Values estimated by a neural network.

ML-DFT (r2SCAN) run on Mn3Al9In4Ni8 (Im-3m) finished: formation energy per atom = -0.36 eV atom⁻¹
ML-r2SCAN+rVV10 run on LuIr2(111) (Fd-3m) on Mg3NF3(100) (Pm-3m), lattice match 2 (remark: this method failed a lab check) finished: W_sep = 1.62 J m-2
ML-r2SCAN with HSE06's shift run on Zn–Sn–W–O glass (30.1 at.% Zn, 7.1 at.% Sn, 4.6 at.% W and 58.2 at.% O) (remark: a learned potential made the glass; this method failed a lab check) finished: predicted Tauc bandgap Eg = 2.99 eV
an ML model of the study of adsorption in HSE06+D4 (starting from r2SCAN's structures) run on CeTa8Co2Ge4 (Pca2_1, orthorhombic), (1 1 0) surface finished: ΔE_ads of H (HSE06-D4) = -1.30 eV